ML-r2SCAN with HSE06 band edges gives Al$_{\mathrm{Si}}$ in Ba1 O8 P2 Si1 (space group #12) (optimal growth conditions for forming the defect) (remark: further charges may be stable) a defect formation energy E^f for a mid-gap Fermi level of -1.19 eV.
ML-r2SCAN+rVV10 with HSE06 band edges predicts that Si$_{\mathrm{In}}$ in As3 In1 Si1 Zn1 (space group #8) (optimal growth conditions for forming the defect) (remark: further charges may be stable) has a defect formation energy E^f for a mid-gap Fermi level of 0.38 eV.
an ML model of the study of a defect (r2SCAN, against HSE06's band edges) predicts that Se$_{\mathrm{i}}$ in zinc molybdate (space group #12) (remark: further charges may be stable) has an energy of formation of the defect with the Fermi energy at the gap centre, in the growth limit that favours it of 2.72 eV.
an ML model of the study of a defect (r2SCAN, against HSE06's band edges) gives P$_{\mathrm{S}}$ in Dy1 K1 S2 (space group #166) (remark: further charges may be stable) an energy of formation of the defect with the Fermi energy at the gap centre, in the growth limit that favours it of 1.32 eV.
ML-r2SCAN with HSE06 band edges gives interstitial As in As (space group Fd-3m) (in the growth that favours it most) (remark: further charges may be stable) a defect formation energy E^f for a mid-gap Fermi level of 2.37 eV.
ML-r2SCAN with HSE06 band edges predicts that S$_{\mathrm{i}}$ in Cd2 Cu1 In1 S4 (space group #31) (optimal growth conditions for forming the defect) (remark: further charges may be stable) has a defect formation energy E^f for a mid-gap Fermi level of 1.62 eV.
an ML model of the study of a defect (r2SCAN, against HSE06's band edges, with one trapped carrier's self-interaction removed) gives Bi$_{\mathrm{Ni}}$ in Ni3 O4 Zn1 (space group #217) (remark: further charges may be stable) an energy of formation of the defect with the Fermi energy at the gap centre, in the growth limit that favours it of 3.08 eV.
ML-r2SCAN with HSE06 band edges predicts that Si$_{\mathrm{i}}$ in Ca1 P10 Si7 (space group #6) (optimal growth conditions for forming the defect) (remark: further charges may be stable) has a defect formation energy E^f for a mid-gap Fermi level of 0.34 eV.
ML-r2SCAN+rVV10 with HSE06 band edges gives Cu$_{\mathrm{Mg}}$ in magnesium telluride (space group #194) (optimal growth conditions for forming the defect) (remark: further charges may be stable) a defect formation energy E^f for a mid-gap Fermi level of 0.81 eV.
ML-r2SCAN+rVV10 with HSE06 band edges predicts that Al$_{\mathrm{Ge}}$ in germanium(IV) sulfide (space group #142) (optimal growth conditions for forming the defect) (remark: further charges may be stable) has a defect formation energy E^f for a mid-gap Fermi level of 0.35 eV.
ML-r2SCAN with HSE06 band edges predicts that Na$_{\mathrm{Mg}}$ in strontium magnesium molybdate (space group #87) (optimal growth conditions for forming the defect) (remark: further charges may be stable) has a defect formation energy E^f for a mid-gap Fermi level of 0.84 eV.
ML-r2SCAN+rVV10 with HSE06 band edges gives interstitial Mg in Mg3ZnS4 (space group Pmn21) (in the growth that favours it most) (remark: further charges may be stable) a defect formation energy E^f for a mid-gap Fermi level of 1.65 eV.